Values estimated by a neural network for possibly hypothetical materials (not first-principles results):

crystal & method & shortest film–substrate distance [Å] \\
\hline
Fm-3m BaS(100) on P21/c As2Se3(010) & ML-r²SCAN+rVV10 & 3.18 \\
orthorhombic RuGa$_2$ (001)/rhombohedral MoS$_2$ (0001) interface & ML-r²SCAN+rVV10 & 2.45 \\
cubic ZrN (100)/cubic BeSe (110) interface & ML-r²SCAN+rVV10 & 2.71 \\
orthorhombic AlInN$_2$ (010) [wurtzite (10-10)]/cubic GeTe (100) interface & ML-r²SCAN+rVV10 & 1.91 \\
cubic NiMnSb (100)/tetragonal MgF$_2$ (110) interface & ML-r²SCAN+rVV10 & 2.12 \\
Fm-3m Yb(100) on P-3m1 Ge2Sb2Te5(0001) & ML-r²SCAN+rVV10 & 3.00 \\
rhombohedral CrGeTe$_3$ (0001)/orthorhombic MoO$_3$ (100) interface & ML-r²SCAN+rVV10 & 3.25 \\
Pnnm CuSe2(010) on I4/mmm Bi2O2Te(101) & ML-r²SCAN+rVV10 & 3.06 \\
rhombohedral InGaZnO$_4$ (11-20)/rhombohedral Ti$_5$Al$_2$C$_3$ (0001) interface & ML-r²SCAN+rVV10 & 1.95 \\
orthorhombic TiSi (001)/rhombohedral In$_6$WO$_{12}$ (0001) interface & ML-r²SCAN+rVV10 & 1.79 \\
tetragonal BaCu$_2$O$_2$ (100)/cubic Li$_2$S (111) interface & ML-r²SCAN+rVV10 & 1.83 \\
cubic LaRh$_2$ (111)/A-type Nd$_2$O$_3$ (0001) interface & ML-r²SCAN+rVV10 & 2.16 \\